| Compound | Symmetry | Theory | Reflectivity below the band gap |
|---|---|---|---|
| CdV2P4O14 | P-1, #2 | ML-r²SCAN+U and HSE06 | 0.07 |
| CsSb2Cl7 | Pnma, #62 | ML-HSE06 hybrid DFT | 0.10 |
| LiSc2PSe2 | I-4m2 | ML-HSE06 hybrid DFT | 0.24 |
| TiCr2BiP7Pb2O26 | P-1, #2 | ML-r²SCAN+U and HSE06 | 0.09 |
| Cs2RuBr6 (cesium ruthenium bromide) | Fm-3m, #225 | ML-HSE06 hybrid DFT | 0.10 |
| CsAuSe (cesium gold selenide) | P4/nmm, #129 | ML-HSE06 hybrid DFT | 0.13 |
| BaSr2MnO4 (barium strontium manganese oxide) | C2221, #20 | ML-HSE06 hybrid DFT | 0.10 |
| NaNpO2(HfO3) | Pmn21 | ML-HSE06 hybrid DFT | 0.11 |
| Mn3V2O7 | Cmc21 | ML-r²SCAN+U and HSE06 | 0.17 |
| RbSc5S8 (rubidium scandium sulfide) | P21, #4 | ML-r²SCAN and HSE06 | 0.16 |
| NiInS3 (nickel indium sulfide) | C2/m, #12 | ML-HSE06 hybrid DFT | 0.28 |
| Ge3PS4F3 | R3, #146 | ML-r2SCAN meta-GGA | 0.10 |
| Ni6CdZnO8 (nickel cadmium zinc oxide) | P4/mmm, #123 | ML-r2SCAN meta-GGA | 0.17 |
| Ba2InAlO5 (barium indium aluminum oxide) | Imma, #74 | ML-r2SCAN meta-GGA | 0.10 |
| ReMoS4 (rhenium molybdenum sulfide) | P-6m2, #187 | ML-r²SCAN and r²SCAN+rVV10 | 0.30 |
| Ni2ZnLiK2F9 | Cmm2, #35 | ML-HSE06 hybrid DFT | 0.037 |